According to ML-DFT-r2SCAN, orthorhombic Ra2YScO5 (Cmc21, No. 36) has a shear modulus G of 35.5 GPa.

At the ML-r²SCAN+rVV10 level, bilayer Rb2Hf(OH)6 (remark: this method failed a lab check) shows a work of separation W_sep of 0.447 J/m^2.